Neural-network predictions for real and hypothetical materials (not first-principles results):

We ran ML-r2SCAN on monoclinic ReFe$_2$ (C2/m, monoclinic) and found that its shear modulus is 107 GPa.
We ran ML-r2SCAN on Tb2Au2Sn (P4/mbm) and found that its shear modulus is 36 GPa.